- InGa7HgSb8As4 (space group F-43m): ML-HSE06 hybrid DFT predicted E_gap 0.2 eV
- amorphous Si10Ga14Se58Te18: ML-r²SCAN+D3 (remark: a learned potential made the glass) formation energy -0.3 eV atom⁻¹
- Sr3Mg2Cu2As4 (space group P-3m1), Cu vacancy: ML-r²SCAN with HSE06 band edges (remark: further charges may be stable) ε(0/-) − Ev 0.0 eV
- KDyP4O12 (space group C2/c): ML-r²SCAN+rVV10 effective mass of a hole (m*h) 12 m₀
- Al2AsP (0001) surface (space group P-3), from the bulk band edges: ML-HSE06 hybrid DFT valence band maximum below the vacuum level 5.8 eV
- Cu3Au(111) on YB-ended YB2(11−21) (aluminium diboride structure): ML-r²SCAN+rVV10 (remark: this method failed a lab check) work of separation (WoS) 2.8 J/m2
- Li4Sm3Ge4 (space group Immm): ML-r2SCAN meta-GGA modulus of rigidity 50 GPa
- BaCu2GeS4 (space group P3121), copper monovacancy (V_Cu): ML-HSE06 hybrid DFT (remark: further charges may be stable) ε(0/-) − Ev 0.1 eV
- AgCdGaTe3 (space group Cm), at 300 K: ML-r²SCAN+rVV10 monoisotopic lattice thermal conductivity 1.6 W m⁻¹ K⁻¹
- RaLaScTiO6 (space group R3): ML-r2SCAN meta-GGA static relative permittivity 47
- AgNiAl2Se4 (space group I-42m): ML-HSE06 hybrid DFT formation enthalpy -0.7 eV atom⁻¹
- Pnma LaGaO3(001) on C2/c Ta2O5(100): ML-r²SCAN+rVV10 with HSE06 band edges valence band offset of the film with respect to the substrate -0.2 eV
- YNi on an O-terminated diamond(001) substrate: ML-r²SCAN with HSE06 band edges (remark: this method failed a lab check) φBn 4.0 eV
- CdCoTe2 (space group Pna21): ML-r²SCAN+rVV10, without spin-orbit coupling, averaged at 300 K, over all directions mean hole effective mass mh* 1.2 m₀
- W(110) on MgO(110) (rock salt structure): ML-r²SCAN+rVV10 (remark: this method failed a lab check) work of separation (WoS) 2.2 J/m2
- CaCoSi2O6 (space group C2/c), (010) surface: ML-r2SCAN meta-GGA surface energy γ 1.0 J/m2